A fitted model's guesses for known or invented materials.

crystal & symmetry & system & functional & migration barrier [eV] \\
\hline
Ba$_3$Sc$_2$P$_4$ & C2/c, monoclinic & Sc$_\text{i}$ migration, ion charge: 2, path: the easiest & ML-HSE06 on a learned potential's paths & 1.0 \\
Sc2S3 & Fddd & Sc migration by the vacancy mechanism, charge: 3, path: the easiest & ML-r2SCAN on a learned potential's paths & 1.2 \\
Si$_2$NbAs & I$\bar{4}$2d, tetragonal & vacancy-mediated arsenic self-diffusion, path: the easiest & ML-r2SCAN on a learned potential's paths & 1.6 \\
magnesium cyanamide & P6$_3$/mmc, hexagonal & vacancy-mediated magnesium self-diffusion, ion charge: 2, path: the easiest & ML-r2SCAN on a learned potential's paths & 1.3 \\
zinc silicon nitride & Pna2$_1$, orthorhombic & vacancy-mediated zinc self-diffusion, ion charge: 2, path: the easiest & ML-HSE06 on a learned potential's paths & 0.8 \\
Mg4Ge3SeO12 & P21/c & Mg migration by the vacancy mechanism, charge: 2, path: the easiest & ML-HSE06 on a learned potential's paths & 1.8 \\
Rh$_3$Pb$_2$Sn & P6/mmm, hexagonal & vacancy-mediated lead self-diffusion, path: the easiest & ML-r2SCAN on a learned potential's paths & 1.3 \\
CuAl$_2$PN$_4$ & I$\bar{4}$, tetragonal & vacancy-mediated copper self-diffusion, ion charge: 1, path: the easiest & ML-r2SCAN on a learned potential's paths & 1.4 \\
PdGeO$_2$ & R$\bar{3}$m, rhombohedral & vacancy-mediated oxygen self-diffusion, path: the easiest & ML-r2SCAN+U on a learned potential's paths & 2.5 \\
Ni$_2$Zn$_2$Ga & C2/m, monoclinic & Ni$_\text{i}$ migration, path: the easiest & ML-r2SCAN on a learned potential's paths & 0.5 \\
AlBiS3 & Pnma & S migration by the vacancy mechanism, charge: -2, path: the easiest & ML-r2SCAN+rVV10 on a learned potential's paths & 0.9 \\
Cu$_2$Zr$_2$O$_5$ & P$\bar{1}$, triclinic & vacancy-mediated copper self-diffusion, ion charge: 2, path: the easiest & ML-r2SCAN on a learned potential's paths & 0.9 \\